| compound | space group | system | method | remark | result |
|---|---|---|---|---|---|
| Sr(SON)2 | C2/c | interstitial S | ML-HSE06 | further charges may be stable | transition level above valence band (+1/0) 1.46 eV |
| ScV4O10·4H2O | P-1 | - | ML-r2SCAN+U | - | hole mass 11.6 m_e |